Estimates from a network trained on simulations (not first-principles results):

We ran ML-DD-RSH-CAM with spin-orbit coupling on Na3Sr2SbO6 in Fddd and found that its estimated band gap is 6.2 eV.

When Ca2Y2O7 in Fd-3m is calculated with ML-DFT-r2SCAN, the electronic permittivity by r2SCAN is 3.8.

We ran ML-r²SCAN+rVV10 on a Na4Ge2Te5(001) slab in P-1 and found that its surface energy is 0.3 J/m².

We ran an ML model of a learned potential on amorphous Al7Ga9Ge26Se58 and found that its density is 4.5 g/cm³.

When Fm-3m ZrO2(111) on Fm-3m SrTe(100), fit 2 is calculated with ML-r²SCAN+rVV10 (remark: this method failed a lab check), the work of separation is 0.5 J/m².

We ran ML-HSE06 + SOC on CdSe/Zn0.375Cd0.25Mg0.375Se on ZnTe(001) (remark: this method failed a lab check) and found that its hole barrier from the first layer into the second is 0.2 eV.

When cubic ZrIr3 (100)/rhombohedral TlErS2 (0001) is calculated with ML-r²SCAN+rVV10 (remark: this method failed a lab check), the work of separation is 1.1 J/m².

When interstitial H in Cs5Nb2S4Cl9 in Immm is calculated with ML-r²SCAN+rVV10 with HSE06 band edges (remark: further charges may be stable), the transition level above valence band (0/-1) is 1.3 eV.

When LaIr2Zn in R-3m is calculated with ML-DFT-r2SCAN, the shear modulus is 47 GPa.

We ran ML-DFT-r2SCAN on a neutral Ir vacancy in Ir4Ge5 in P21/m (Ir-rich) and found that its formation energy is 1.4 eV.

We ran ML-DFT-r2SCAN on the a-SiO2/a-HfO2 heterostructure with a ternary oxide interlayer of 75 cation% Ga and 25 cation% Tl (remark: a learned potential made the glass; this method failed a lab check; the HfO2 is largely crystalline) and found that its threshold shift is -0.35 V.

We ran ML-r²SCAN+rVV10 on orthorhombic Co2Si (001)/cubic Cu3TaS4 (110), coincidence cell 2 (remark: this method failed a lab check) and found that its work of separation is 1.7 J/m².

When amorphous W70Ti13Mg17 is calculated with ML-DFT-r2SCAN (remark: a learned potential made the glass), the formation energy is 0.4 eV/atom.

When Si/AlAs0.8125P0.1875 on a (001) Si0.75Ge0.25 substrate is calculated with ML-HSE06 + SOC (remark: this method failed a lab check), the electron barrier from the first layer into the second is 0.3 eV.

We ran ML-HSE06 + SOC on In0.1875Al0.8125P/In0.5Al0.25Ga0.25P on a (001) GaAs0.875P0.125 substrate (remark: this method failed a lab check) and found that its hole barrier from the first layer into the second is -0.3 eV.

When the (010) surface of Hf6Zr3O in Cmc21 is calculated with ML-DFT-r2SCAN, the surface energy is 1.9 J/m².